Approximate values: calculated results with some random noise added.

Property: unrelaxed work of separation; system: Zn3Ni on amorphous Al2O3 (remark: a learned potential made the glass); approximate r²SCAN value: about 1.09 J/m².
In the approximate r2SCAN+rVV10 description of 1L palladium diselenide in contact with rhodium ditelluride, the unrelaxed work of separation is 0.53 J/m².
Note that the approximate r²SCAN unrelaxed work of separation for a-SiO$_{2}$ covered by MoPd (remark: a learned potential made the glass) is 0.4 J/m².
Using approximate r2SCAN+rVV10, we find that the unrelaxed work of separation for 1L zirconium diselenide in contact with purple plague (111) is 0.47 J/m².
The unrelaxed work of separation for Nb3Rh on amorphous SiO2 (remark: a learned potential made the glass), according to approximate r²SCAN, is about 1.71 J/m².
The approximate r²SCAN data give the unrelaxed work of separation for a-ZrO$_{2}$ covered by crystalline AlMo (remark: a learned potential made the glass) as about 3.31 J/m².
Based on approximate r2SCAN+rVV10, the unrelaxed work of separation for 1L zirconium diselenide in contact with osmium (10$\bar{1}$0) is estimated at about 1.72 J/m².
